Predictions of a model fitted to DFT for real and hypothetical materials (not simulated directly):

Calculations on promethium incorporated on the strontium sublattice in Sr3SnS4 (space group Pm-3m, #221) with an ML model of the study of a defect (r²SCAN+rVV10, against HSE06's band edges, with one trapped carrier's self-interaction removed) (remark: further charges may be stable) yield a formation energy of the defect with the Fermi level at mid-gap, under growth conditions that favour it of 0.00 eV.

With an ML model of the study of a defect (r²SCAN, against HSE06's band edges, with one trapped carrier's self-interaction removed), we obtain for a hydrogen interstitial defect in Ca2Zr3O8 (space group C2/m, #12) (remark: further charges may be stable) a formation energy of the defect with the Fermi level at mid-gap, under growth conditions that favour it of 0.29 eV.

With ML-r²SCAN with HSE06 band edges, we obtain for interstitial H in Na4PbO4 (space group P-1) (in the growth that favours it most) (remark: further charges may be stable) a midgap formation energy of -0.11 eV.

Calculations on the potassium self-interstitial in K2IF7 (space group C2/c, #15) (growth conditions giving the lowest defect formation energy) with ML-r²SCAN with HSE06 band edges (remark: further charges may be stable) yield a midgap formation energy of 1.48 eV.

With ML-r²SCAN with HSE06 band edges, we obtain for titanium incorporated on the copper sublattice in CaCuP (space group P6_3/mmc, #194) (growth conditions giving the lowest defect formation energy) (remark: further charges may be stable) a midgap formation energy of 2.09 eV.

With ML-r²SCAN+rVV10 with HSE06 band edges, we obtain for F on Te's site in AgMg2AlTe4 (space group I-42m) (in the growth that favours it most) (remark: further charges may be stable) a midgap formation energy of 2.35 eV.

With ML-r²SCAN with HSE06 band edges, we obtain for a hydrogen interstitial defect in Rb2WO2F4 (space group C2/m, #12) (growth conditions giving the lowest defect formation energy) (remark: further charges may be stable) a midgap formation energy of 0.18 eV.

With ML-r²SCAN with HSE06 band edges, we obtain for the oxygen self-interstitial in yttrium orthotantalate (YTaO4) (space group C2/c, #15) (growth conditions giving the lowest defect formation energy) (remark: further charges may be stable) a midgap formation energy of 2.37 eV.

Calculations on a selenium-site vacancy in InAsSe (space group Pnma, #62) (growth conditions giving the lowest defect formation energy) with ML-r²SCAN with HSE06 band edges (remark: further charges may be stable) yield a midgap formation energy of 1.23 eV.

Calculations on a strontium-site vacancy in strontium metasilicate (SrSiO3) (space group C2/c, #15) (growth conditions giving the lowest defect formation energy) with ML-r²SCAN with HSE06 band edges (remark: further charges may be stable) yield a midgap formation energy of 1.89 eV.

With ML-r²SCAN+rVV10 with HSE06 band edges, we obtain for arsenic on the indium site in In3LaAs4 (space group P-43m, #215) (growth conditions giving the lowest defect formation energy) (remark: further charges may be stable) a midgap formation energy of 1.07 eV.

With ML-r²SCAN with HSE06 band edges, we obtain for lithium incorporated on the manganese sublattice in CaMnSe2 (space group P-3m1, #164) (growth conditions giving the lowest defect formation energy) (remark: further charges may be stable) a midgap formation energy of -0.51 eV.

Calculations on interstitial H in Cu4Si4P4SeS3 (space group R3m) with an ML model of the study of a defect (r²SCAN, against HSE06's band edges) (remark: further charges may be stable) yield a formation energy of the defect with the Fermi level at mid-gap, under growth conditions that favour it of 1.66 eV.

With ML-r²SCAN with HSE06 band edges, we obtain for europium incorporated on the cadmium sublattice in MgCdSi2P4 (space group I-4, #82) (growth conditions giving the lowest defect formation energy) (remark: further charges may be stable) a midgap formation energy of 1.53 eV.

With ML-r²SCAN with HSE06 band edges, we obtain for zirconium incorporated on the lanthanum sublattice in La6MoO12 (space group R-3, #148) (growth conditions giving the lowest defect formation energy) (remark: further charges may be stable) a midgap formation energy of -0.28 eV.

With ML-r²SCAN+rVV10 with HSE06 band edges, we obtain for fluorine incorporated on the selenium sublattice in Co2CdZnSe4 (space group I-42m, #121) (growth conditions giving the lowest defect formation energy) (remark: further charges may be stable) a midgap formation energy of 1.62 eV.

With ML-r²SCAN with HSE06 band edges, we obtain for zirconium incorporated on the lanthanum sublattice in lanthanum sulfofluoride (LaSF) (space group P2_1/m, #11) (growth conditions giving the lowest defect formation energy) (remark: further charges may be stable) a midgap formation energy of 0.49 eV.

With ML-r²SCAN with HSE06 band edges, we obtain for nitrogen incorporated on the oxygen sublattice in diyttrium dioxide sulfide (Y2O2S) (space group P-3m1, #164) (growth conditions giving the lowest defect formation energy) (remark: further charges may be stable) a midgap formation energy of 0.67 eV.

Calculations on arsenic incorporated on the selenium sublattice in copper cadmium germanium selenide (Cu2CdGeSe4) (space group I-4, #82) with an ML model of the study of a defect (r²SCAN+rVV10, against HSE06's band edges) (remark: further charges may be stable) yield a formation energy of the defect with the Fermi level at mid-gap, under growth conditions that favour it of 0.95 eV.

With ML-r²SCAN+rVV10 with HSE06 band edges, we obtain for the selenium self-interstitial in Cd5GeSb2Se7S4 (space group I-4m2, #119) (growth conditions giving the lowest defect formation energy) (remark: further charges may be stable) a midgap formation energy of 0.91 eV.

Calculations on arsenic incorporated on the germanium sublattice in GeCN3H6I3 (space group P2_1/c, #14) with an ML model of the study of a defect (r²SCAN+rVV10, against HSE06's band edges) (remark: further charges may be stable) yield a formation energy of the defect with the Fermi level at mid-gap, under growth conditions that favour it of 0.95 eV.

With an ML model of the study of a defect (r²SCAN, against HSE06's band edges), we obtain for Cr on Ga's site in Ga4As3P (space group P-43m) (remark: further charges may be stable) a formation energy of the defect with the Fermi level at mid-gap, under growth conditions that favour it of 1.44 eV.

Calculations on lanthanum incorporated on the strontium sublattice in SrCo2Ge2O8 (space group P2_1/c, #14) (growth conditions giving the lowest defect formation energy) with ML-r²SCAN with HSE06 band edges (remark: further charges may be stable) yield a midgap formation energy of -0.16 eV.

Calculations on an oxygen-site vacancy in rubidium monouranate (Rb2UO4) (space group I4/mmm, #139) (growth conditions giving the lowest defect formation energy) with ML-r²SCAN with HSE06 band edges (remark: further charges may be stable) yield a midgap formation energy of 0.26 eV.